Estimated by a model fitted to DFT

{"compound": "V(110) on top of B-terminated aluminium diboride-type ZrB2(0001)", "method": "ML-r2SCAN+rVV10", "remark": "this method has passed no lab check, and failed one on pairs that react", "interface separation energy [J/m^2]": 6.8}
{"compound": "Sc2C(0001) on a Ba2Nb5O9(001) substrate", "method": "ML-r2SCAN+rVV10", "work of separation per unit area [J/m^2]": 2.42}
{"compound": "R-3m KErS2(10-14) on Pm-3m TlBr(110)", "method": "ML-r2SCAN+rVV10", "work of separation per unit area [J/m^2]": 0.52}
{"compound": "P63/mmc MnSb(10-10) on Pm-3n Mo3Ga(110)", "method": "ML-r2SCAN+rVV10", "work of separation per unit area [J/m^2]": 3.46}
{"compound": "LaAsTe(100) on a BeO(10-10) substrate", "method": "ML-r2SCAN+rVV10", "work of separation per unit area [J/m^2]": 0.8}
{"compound": "YSb(100) on a SnO2(100) substrate", "method": "ML-r2SCAN+rVV10", "remark": "this method failed a lab check: work of separation", "work of separation per unit area [J/m^2]": 1.01}
{"compound": "Fm-3m Rb2Se(110) on Cmc21 Sr2Nb2O7(010)", "method": "ML-r2SCAN+rVV10", "work of separation per unit area [J/m^2]": 0.7}
{"compound": "Sc(0001) on top of δ-MoN-type MoN(10−11)", "method": "ML-r2SCAN+rVV10", "remark": "this method has passed no lab check, and failed one on pairs that react", "interface separation energy [J/m^2]": 4.11}